Surrogate-model predictions

α-quartz SiO2, As in place of one Si atom paired with a B_Si substitution / estimated HSE06 (remark: shallow levels aren't counted) / ε(+1/0) measured down from the conduction band edge: 7.05 eV